## Hf$_{2}$Bi$_{2}$N (I4/mmm), (1 1 6) facet
ML-DFT (r2SCAN) results
vacuum work function: 4.04 eV

## BaIn$_{4}$Pd$_{2}$ (Pmmm), (1 2 2) facet
ML-DFT (r2SCAN) results
vacuum work function: 3.57 eV